A fitted model's guesses for known or invented materials (not simulated directly):

With ML-DD-r2SCANH with spin-orbit coupling, we obtain for YGa(BO3)2 (R-3) an estimated energy band gap of 8.67 eV.

Calculations on TlCaAsCl6 (P312) with ML-DFT-HSE06 yield an estimated energy band gap of 3.84 eV.

With ML-DFT-HSE06, we obtain for K3AsO3S (P21/m) an estimated energy band gap of 4.76 eV.

Calculations on P2Se3O14 (P3) with ML-DD-r2SCANH with spin-orbit coupling yield an estimated energy band gap of 5.61 eV.